Estimates, from a fitted model

Each compound, then its ML-estimated bandgap [electron-volts]
RbAg2InS3 is 2.1
Na$_{4}$Mg(PSe$_{3}$)$_{2}$ is 2.5
Cs$_{3}$Sb$_{0.7}$Bi$_{1.3}$Cl$_{9}$ is 2.9
In3SiAg3Se8 is 1.6
Hg2.94Eu0.06AsSe4Br is 2.1
Pb0.2Fe0.8O1.968 is 1.0
PbCuTeF is 1.2
EuCd$_{1.2}$Zn$_{0.8}$Sb$_{2}$ is 0.47